Estimates, from a fitted model

For each compound: ML-estimated bulk modulus [gigapascals]; ML-estimated Debye temperature [K]
SrBrCl: 35 213
Cd(ClO)2: 26 200
calcium aluminum antimonide (Ca2AlSb9): 37 196
Mg2Sn3Ti2: 72 303
cadmium osmium selenide (Cd2Os2Se7): 65 205
MgWS4: 39 241
holmium telluride (Ho2Te3): 44 193
BaP0.1Si1.9: 38 301
gadolinium zinc chloride (GdZnCl3): 30 202
strontium calcium iron arsenide (Sr0.9Ca0.1Fe2As2): 64 263
Mn6Se2Ge7S14: 39 259
barium ytterbium beryllium oxide (BaYb2BeO5): 130 394
potassium iron fluoride (K3FeF6): 38 327
MgBa2(NiAs)6: 69 252
Pd4Sb5.5Sn6.5: 80 218
nickel molybdenum antimonide (Ni2Mo3Sb): 220 376
rubidium manganese oxide (RbMnO2): 70 353
V0.34Ti0.66 intermetallic: 110 281
manganese iron nickel germanide (Mn0.86Fe0.14NiGe): 120 370
TiCl2O: 20 249
titanium zirconium aluminum silicide (TiZrAlSi): 120 512
cesium molybdenum oxide (CsMoO4): 21 179
NaNiPO4: 79 557
NaSc0.995Cr0.005SiO4: 110 642